ML estimates for possibly hypothetical materials (not first-principles results).

Within ML-HSE06, Rb5Cd4V4O16F in I-4, No. 82 is found to have an estimated energy band gap of 4.72 eV.